Machine-learning estimates for possibly hypothetical materials (not first-principles results).

When BaAg2CuF8(101) surface [I-4] is calculated with ML-RPBE, the DFT (RPBE) adsorption energy for N* is 3.0 eV.

We ran ML-RPBE on the (0001) surface of Ti3VAl2S2 [P3m1] and found that its DFT (RPBE) adsorption energy for H* is -1.0 eV.